Within ML-HSE06 + spin-orbit coupling, the InGaAs (In fraction 0.375)–GaAsP (P fraction 0.8125) heterointerface, (001) orientation, at the in-plane lattice constant of GaAs (remark: this method failed a lab check) is found to have a hole barrier from the first layer into the second of 0.4 eV.
Within ML-HSE06 + spin-orbit coupling, the InGaSb (In fraction 0.1875)–In0.1875Al0.8125As0.875P0.125 heterointerface, (001) orientation, at the in-plane lattice constant of InP (remark: this method failed a lab check) is found to have a hole barrier from the first layer into the second of 1.3 eV.
Within ML-HSE06 + spin-orbit coupling, In0.1875Al0.0625Ga0.75As/In0.5Al0.5As0.0625P0.9375 on GaAs(110) (remark: this method failed a lab check) is found to have a hole barrier from the first layer into the second of 0.8 eV.
the GaAsSb (Sb fraction 0.5625)–In0.3125Al0.6875P0.5625Sb0.4375 heterointerface, (001) orientation, at the in-plane lattice constant of In0.375Ga0.625As was studied in ML-HSE06 + spin-orbit coupling (remark: this method failed a lab check), where its hole barrier from the first layer into the second equals 0.5 eV.
Within ML-HSE06 + spin-orbit coupling, the In0.875Ga0.125As0.4375P0.5625–In0.75Ga0.25As0.3125P0.6875 heterointerface, (110) orientation, at the in-plane lattice constant of GaAs (remark: this method failed a lab check) is found to have a hole barrier from the first layer into the second of 0.1 eV.
Within ML-HSE06 + spin-orbit coupling, the In0.5625Al0.1875Ga0.25As–Hg0.6875Mg0.3125S0.6875Se0.3125 heterointerface, (001) orientation, at the in-plane lattice constant of InP (remark: this method failed a lab check) is found to have a hole barrier from the first layer into the second of 0.7 eV.
InAs/AlAs0.3125P0.625Sb0.0625 on Al0.625Ga0.375As(001) was studied in ML-HSE06 + spin-orbit coupling (remark: this method failed a lab check), where its hole barrier from the first layer into the second equals 0.9 eV.
Within ML-HSE06 + spin-orbit coupling, In0.5625Al0.4375As/AlAs on GaAs(001) (remark: this method failed a lab check) is found to have a hole barrier from the first layer into the second of 0.5 eV.
the In0.125Al0.0625Ga0.8125As–AlGaAs (Al fraction 0.25) heterointerface, (001) orientation, at the in-plane lattice constant of InP was studied in ML-HSE06 + spin-orbit coupling (remark: this method failed a lab check), where its hole barrier from the first layer into the second equals 0.1 eV.
Within ML-HSE06 + spin-orbit coupling, the InGaAs (In fraction 0.375)–ZnMgSe (Zn fraction 0.5625) heterointerface, (001) orientation, at the in-plane lattice constant of AlAs0.5P0.5 (remark: this method failed a lab check) is found to have a hole barrier from the first layer into the second of 1.4 eV.
Within ML-HSE06 + spin-orbit coupling, the InAs–CdSe heterointerface, (001) orientation, at the in-plane lattice constant of InP (remark: this method failed a lab check) is found to have a hole barrier from the first layer into the second of 0.8 eV.
Within ML-HSE06 + spin-orbit coupling, the In0.375Al0.1875Ga0.4375As–Si heterointerface, (001) orientation, at the in-plane lattice constant of In0.375Ga0.625As (remark: this method failed a lab check) is found to have a hole barrier from the first layer into the second of -0.1 eV.
Within ML-HSE06 + spin-orbit coupling, the AlP–GaAsP (P fraction 0.75) heterointerface, (001) orientation, at the in-plane lattice constant of GaAs (remark: this method failed a lab check) is found to have a hole barrier from the first layer into the second of -0.7 eV.
the Al0.125Ga0.875As0.1875Sb0.8125–AlSb heterointerface, (110) orientation, at the in-plane lattice constant of GaSb was studied in ML-HSE06 + spin-orbit coupling (remark: this method failed a lab check), where its hole barrier from the first layer into the second equals 0.3 eV.
the InAs–In0.125Al0.0625Ga0.8125As0.0625Sb0.9375 heterointerface, (110) orientation, at the in-plane lattice constant of InP was studied in ML-HSE06 + spin-orbit coupling (remark: this method failed a lab check), where its hole barrier from the first layer into the second equals -0.7 eV.
Within ML-HSE06 + spin-orbit coupling, the InAsP (P fraction 0.25)–In0.6875Al0.3125As0.75Sb0.25 heterointerface, (001) orientation, at the in-plane lattice constant of In0.75Al0.25As (remark: this method failed a lab check) is found to have a hole barrier from the first layer into the second of -0.2 eV.
the GaAsSb (Sb fraction 0.4375)–In0.5625Al0.125Ga0.3125As0.875Sb0.125 heterointerface, (001) orientation, at the in-plane lattice constant of InP was studied in ML-HSE06 + spin-orbit coupling (remark: this method failed a lab check), where its hole barrier from the first layer into the second equals 0.2 eV.
the InGaAs (In fraction 0.5)–GaAs heterointerface, (001) orientation, at the in-plane lattice constant of In0.25Ga0.75As was studied in ML-HSE06 + spin-orbit coupling (remark: this method failed a lab check), where its hole barrier from the first layer into the second equals 0.0 eV.
Within ML-HSE06 + spin-orbit coupling, the InAlAs (In fraction 0.75)–InGaAs (In fraction 0.875) heterointerface, (001) orientation, at the in-plane lattice constant of AlAs (remark: this method failed a lab check) is found to have a hole barrier from the first layer into the second of -0.2 eV.
the InGaAs (In fraction 0.6875)–In0.625Al0.375As0.125P0.875 heterointerface, (110) orientation, at the in-plane lattice constant of InP was studied in ML-HSE06 + spin-orbit coupling (remark: this method failed a lab check), where its hole barrier from the first layer into the second equals 0.5 eV.
the InAlAs (In fraction 0.5625)–Zn0.625Cd0.375S0.5Te0.5 heterointerface, (001) orientation, at the in-plane lattice constant of In0.0625Al0.9375Sb was studied in ML-HSE06 + spin-orbit coupling (remark: this method failed a lab check), where its hole barrier from the first layer into the second equals 0.3 eV.
CdTe/Zn0.375Cd0.625Te on In0.3125Al0.6875Sb(001) was studied in ML-HSE06 + spin-orbit coupling (remark: this method failed a lab check), where its hole barrier from the first layer into the second equals 0.1 eV.
Within ML-HSE06 + spin-orbit coupling, the InSb–InGaN (In fraction 0.25) heterointerface, (0001) orientation, at the in-plane lattice constant of In0.125Ga0.875N (remark: this method failed a lab check) is found to have a hole barrier from the first layer into the second of 1.9 eV.
MgTe/Hg0.5Cd0.5Te on CdTe(001) was studied in ML-HSE06 + spin-orbit coupling (remark: this method failed a lab check), where its hole barrier from the first layer into the second equals -0.9 eV.